| Compound | Space group | Theory | G [GPa] |
|---|---|---|---|
| CaVSi2F15 | Fddd | ML-r²SCAN | 13 |